# ML estimates for possibly hypothetical materials (not first-principles results)

We ran an ML model of a dielectric-dependent hybrid + SOC on the Ba0.5Ca0.5SnO3–SrSnO3 heterointerface, strained to PrScO3 (001) (remark: this method failed a lab check) and found that its electron barrier from the first layer into the second is 0.30 eV.